Surrogate-model predictions

We ran ML-estimated HSE06 on Cr interstitial carrying total charge +1 in BN (space group F-43m) (zinc-blende) and found that its hopping barrier for long-range diffusion is 1.44 eV.

We ran ML-r2SCAN on In_Ta + V_Ta complex in Ta (space group Im-3m) (bcc) and found that its diffusion barrier is 0.95 eV.

When the Ti_Y–V_Y complex with charge -2 in YOF (space group R-3m) (rhombohedral) is calculated with estimated HSE06, the migration barrier is 3 eV.

When mobile interstitial Cl, q = +3 in In2O3 (space group Ia-3) (bixbyite) is calculated with surrogate r2SCAN, the rate-limiting migration barrier is 1.67 eV.